Estimates, from a fitted model

ML-estimated tensile modulus [GPa]:
Nb5.48Co7.52 is 230
Sr2YSbO6 is 190
HfAs2O7 is 110
Sc0.5Tm1.5Si2O7 is 190
Ni3.04Al0.8272P0.0528Ta0.08 is 220
Ta0.11V0.216Ti0.65Ru0.024C is 460
Zr0.69V0.31C is 410
H4C6SeO2 (P21/c, No. 14) is 18
Nb0.01Ta0.99C0.99 is 511
Nb2IrC is 320
Cu0.73Ni0.27 is 160
Hf2Zr3 is 110
NiS4 (I4/m, No. 87) is 60
Fe0.36Co0.64Si (P213) is 300
Ta0.33Fe0.45Al0.165In0.055 is 260
TmCRe2Si is 240